Machine-learning estimates, not calculations

Rh2P (111)/CaMg2Sb2 (0001) was studied in ML-predicted r2SCAN+rVV10 (remark: this method failed a lab check: work of separation), where its work of separation per unit area equals 1.59 J/m2.

Sr2Ru3O10 (10-1)/GaP (100) was studied in ML-predicted r2SCAN+rVV10 (remark: this method failed a lab check: work of separation), where its work of separation per unit area equals 2.29 J/m2.

a Ru (0001)/fluorite-structured NiSi2 (111) stack was studied in ML-predicted r2SCAN+rVV10 (remark: this method has passed no lab check, and failed one on pairs that react), where its interface separation energy equals 4.4 J/m2.

CuAlS2 (101)/B6P (01-12) was studied in ML-predicted r2SCAN+rVV10, where its work of separation per unit area equals 1.93 J/m2.